Machine-learning estimates, not calculations

| Crystal | Symmetry | Case | Functional | Result |
|---|---|---|---|---|
| monoclinic HfO<sub>2</sub> | P2<sub>1</sub>/c | complex formed by a C-on-Hf substitution and a H interstitial | ML-predicted HSE | binding energy (positive if they attract) (C_Hf(-2) + H_i(-1) → C_Hf–H_i(-3)) 1.91 eV |
| wurtzite AlN | P63mc | Al on N's site next to Y on Al's site | ML-estimated HSE | binding energy (positive if they attract) (Fermi level at the valence band's top) 0.95 eV |
| zinc-blende Si<sub>0.5</sub>Ge<sub>0.5</sub> | - | complex formed by an Ag-on-Ge substitution and a Si interstitial, long-range-ordered alloy | surrogate HSE | binding energy (positive if they attract) (Ag_Ge(-1) + Si_i(+2) → Ag_Ge–Si_i(+1)) 2.28 eV |
| alpha-GaN | - | complex formed by a Ba-on-Ga substitution and an O-on-N substitution | surrogate HSE | binding energy (positive if they attract) (Fermi level at mid-gap) 1.37 eV |
| Si-I | - | complex formed by an Ag substitutional and a N interstitial | ML-HSE | binding energy (positive if they attract) (Fermi level at mid-gap) 1.45 eV |
| zinc-blende GaP | F-43m | complex formed by a Zn-on-Ga substitution and a C interstitial | ML-estimated HSE | binding energy (positive if they attract) (Zn_Ga(-1) + C_i(-1) → Zn_Ga–C_i(-2)) -0.18 eV |
| diamond-cubic Ge | - | complex formed by an Ag substitutional and a Si substitutional | ML-HSE | binding energy (positive if they attract) (Ag_Ge(-1) + Si_Ge(0) → Ag_Ge–Si_Ge(-1)) 0.07 eV |
| monoclinic ZrO<sub>2</sub> | - | complex formed by a Sn-on-Zr substitution and a Co interstitial | ML-HSE | binding energy (positive if they attract) (Sn_Zr(0) + Co_i(0) → Sn_Zr–Co_i(0)) 0.35 eV |
| ZB InP | - | complex formed by a C interstitial and an O interstitial | ML-HSE | binding energy (positive if they attract) (C_i(+2) + O_i(0) → C_i–O_i(+2)) 1.09 eV |
| β-Si<sub>3</sub>N<sub>4</sub> | - | complex formed by a Be-on-Si substitution and a Mg-on-Si substitution | surrogate HSE | binding energy (positive if they attract) (Be_Si(0) + Mg_Si(-1) → Be_Si–Mg_Si(-1)) 0.97 eV |
| hexagonal La<sub>2</sub>O<sub>3</sub> | - | complex formed by a C-on-La substitution and a Sr-on-La substitution | ML-HSE | binding energy (positive if they attract) (C_La(+2) + Sr_La(0) → C_La–Sr_La(+2)) 0.9 eV |
| ordered Hf<sub>0.5</sub>Zr<sub>0.5</sub>O<sub>2</sub> | Pc | complex formed by a Ge-on-Zr substitution and an O vacancy defect, long-range-ordered alloy | surrogate HSE | binding energy (positive if they attract) (Ge_Zr(-2) + v_O(0) → Ge_Zr–v_O(-2)) 1.2 eV |
| α-Al2O3 | R-3c | La on Al's site next to W on Al's site | ML-estimated HSE | binding energy (positive if they attract) (La_Al(0) + W_Al(-2) → La_Al–W_Al(-2)) 0.61 eV |
| 4H-SiC | - | complex formed by an As-on-C substitution and a H-on-C substitution | ML-predicted HSE | binding energy (positive if they attract) (As_C(+1) + H_C(+1) → As_C–H_C(+2)) 0.45 eV |
| rutile (TiO<sub>2</sub>) | - | complex formed by a Mg-on-Ti substitution and a Cl interstitial | ML-estimated HSE | binding energy (positive if they attract) (between neutral defects) 2.13 eV |
| cubic Y<sub>2</sub>O<sub>3</sub> | - | complex formed by a Ge-on-Y substitution and a Li interstitial | ML-predicted HSE | binding energy (positive if they attract) (Fermi level at mid-gap) 0.28 eV |